Formula & Functional & Specific interfacial energy [J/m²] \\
\hline
AlGaN$_{2}$(0001) with a Ti$_{3}$Pt$_{5}$ overlayer & ML-r2SCAN & 1.45 \\
InAs(001) with a FeB$_{4}$ overlayer & ML-r2SCAN & 1.86 \\
IrGe on ZnSe(001) & ML-r2SCAN & 1.26 \\
AlAs(001) with a TaRh$_{3}$ overlayer & ML-r2SCAN & 0.67 \\
AlGaN$_{2}$(10-10) with a Pt$_{3}$Ga overlayer & ML-r2SCAN & 1.42 \\
InAs(110) with a LaS overlayer & ML-r2SCAN & 0.40 \\
Si(111) with a Hf$_{5}$Si$_{3}$ overlayer, with Mg segregated at the interface & ML-r2SCAN & 0.93 \\
O-terminated diamond(111) with a ZrIr$_{2}$ overlayer & ML-r2SCAN & -3.12 \\
VSn2 on c-BN(110) & ML-r2SCAN & 3.45 \\
AlSb(001) with a MoSi$_{2}$ overlayer & ML-r2SCAN & 1.95 \\
In$_{2}$AsP(001) with a TaPt$_{2}$ overlayer & ML-r2SCAN & 0.97 \\
CoAl on 4H-SiC(0001) & ML-r2SCAN & 1.70 \\
BP(110) with a Ni$_{3}$Ge overlayer & ML-r2SCAN & 1.54 \\
TaAl3 on H-terminated diamond(110) & ML-r2SCAN & 0.89 \\
InAs(110) with a PtSi overlayer & ML-r2SCAN & 0.68 \\
Cd$_{2}$SeTe(001) with an AuGa$_{2}$ overlayer & ML-r2SCAN & 0.49 \\